These calculated values have been blurred a little, so none is exact

Compound & Symmetry & System & Theory & Remark & Result \\
\hline
monoclinic ZrO2 & P21/c & Hf on Zr's site next to Mg on Zr's site & approximate HSE06 hybrid DFT & - & E$_{bind}$ for (Hf$_\text{Zr}$–Mg$_\text{Zr}$)$^{-2}$ from Hf$_\text{Zr}^{0}$ + Mg$_\text{Zr}^{-2}$ (isolated defects minus complex) 0.07 eV \\
cassiterite (tin dioxide) & - & N-Ta pair (N$_\text{O}$–Ta$_\text{Sn}$) & approximate HSE06 hybrid DFT & - & E$_{bind}$ for (N$_\text{O}$–Ta$_\text{Sn}$)$^{+1}$ from N$_\text{O}^{0}$ + Ta$_\text{Sn}^{+1}$ (isolated defects minus complex) -0.42 eV \\
beta-Ga2O3 & C2/m & Be on Ga's site next to Li on Ga's site & approximate HSE06 hybrid DFT & - & E$_{bind}$ for (Be$_\text{Ga}$–Li$_\text{Ga}$)$^{-3}$ from Be$_\text{Ga}^{-1}$ + Li$_\text{Ga}^{-2}$ (isolated defects minus complex) -0.39 eV \\
alpha-quartz silica & #154 & Mg-N pair (Mg$_\text{Si}$–N$_\text{O}$) & approximate HSE06 hybrid DFT & Mg_Si–N_O can rearrange into a lower defect; the host may rearrange around Mg_Si(+1); a lower state of Mg_Si(+1) may be missing & E$_{bind}$ for (Mg$_\text{Si}$–N$_\text{O}$)$^{+2}$ from Mg$_\text{Si}^{+1}$ + N$_\text{O}^{+1}$ (isolated defects minus complex) 4.49 eV \\